According to ML-r²SCAN+rVV10, melt-quenched amorphous 77.7SiO2-6.4Y2O3-9.6CaO-6.4MgO (mol%) (remark: a learned potential made the glass) has a Young's modulus of 73 GPa.
According to an ML model of the study of adsorption in HSE06 (starting from r²SCAN's structures), the (110) surface of MgAgBi (F-43m) has an adsorption energy of CO by HSE06 of -0.39 eV.
According to ML-r²SCAN+rVV10 with HSE06 band edges, Sb incorporated on the Te sublattice (Sb_Te) in ZnTe (P63mc, #186) (remark: further charges may be stable) has a transition level above valence band (0/-1) of 0.22 eV.
According to ML-r²SCAN+rVV10, amorphous As24La7Se69 (remark: a learned potential made the glass) has a formation energy of -0.19 eV/atom.